Compound; Symmetry; Functional; Hyperbolic window width [eV]
monoclinic LaAuZn4; C2/m; ML-r²SCAN; 0.000
DyNiGa2; Cmcm; ML-r²SCAN; 0.000
monoclinic Y4Pt2In5; P2/m; ML-r²SCAN; 0.000
tetragonal CuPd6Sn; P4/mmm; ML-r²SCAN; 0.000
orthorhombic La4Y8BiS11; Cmcm; ML-r²SCAN; 0.000
tetragonal Tm2CdSi2; P4/mbm; ML-r²SCAN; 0.000
monoclinic La3Au3Si; C2/m; ML-r²SCAN; 0.000
rhombohedral Ni3Pd2Cu3; R-3m; ML-r²SCAN; 0.000
monoclinic ZrZnGe; Cm; ML-r²SCAN; 0.000
orthorhombic W2Au8Al; Immm; ML-r²SCAN; 0.000
monoclinic Ba2MnC2; C2/c; ML-r²SCAN; 0.005
Ca12Cu14SbAs3Se4; P3m1; ML-r²SCAN+rVV10; 0.105
tetragonal V2NiRh; I4/mmm; ML-r²SCAN; 0.000
trigonal Hf2Pt; P-3m1; ML-r²SCAN; 0.000
AlZrTi; P-3m1; ML-r²SCAN; 0.000
rhombohedral BaYTaCu3Au3; R3m; ML-r²SCAN; 0.000
orthorhombic Mg3AuAl3; Cmcm; ML-r²SCAN; 0.000
Ca3AgCu; P21/m; ML-r²SCAN; 0.000
hexagonal LaNb3Sn2; P6/mmm; ML-r²SCAN; 0.000
HfZr2Fe4Rh2; Pnma; ML-r²SCAN; 0.000
NbRuRhSn; Amm2; ML-r²SCAN; 0.000
tetragonal Ca2Ge; P4/mmm; ML-r²SCAN; 0.002
orthorhombic CaPtSi2; Cmcm; ML-r²SCAN; 0.000
rhombohedral Y4RhCuAu2; R-3m; ML-r²SCAN; 0.000